A fitted model's guesses for known or invented materials (not calculations).

When a (11-21)-oriented MnNiP surface [P-62m] is calculated with ML-r²SCAN, the ΔE_H* (r2SCAN) is -0.67 eV. We ran ML-r²SCAN on a (010)-oriented Pd<sub>3</sub>CrO<sub>6</sub> surface [Cmmm] and found that its ΔE_F* (r2SCAN) is 0.04 eV.